Approximate values from a learned model for materials that may not exist (not first-principles results)

1. tetragonal ScIrPdGa (I-4m2, tetragonal): ML-DFT (r2SCAN) plasma frequency 5.21 eV
2. hexagonal In7Ga2Ni13Mo (P-62m, hexagonal): ML-DFT (r2SCAN) plasma frequency 2.98 eV
3. Y7Fe4Tc3Ge4B3 (C2/m): ML-DFT (r2SCAN) plasma frequency 1.47 eV
4. orthorhombic Y12Cu2NiSn3Sb3 (Cmcm, orthorhombic): ML-DFT (r2SCAN) plasma frequency 1.60 eV
5. trigonal Ru4ZrGa3 (P-31m, trigonal): ML-DFT (r2SCAN) plasma frequency 4.42 eV
6. monoclinic Sc6As2SeS3 (C2/m, monoclinic): ML-DFT (r2SCAN) plasma frequency 3.99 eV
7. orthorhombic La3AgN (Cmcm, orthorhombic): ML-r2SCAN+rVV10 plasma frequency 2.66 eV
8. Sc6IrSn2 (P-62m): ML-DFT (r2SCAN) plasma frequency 2.30 eV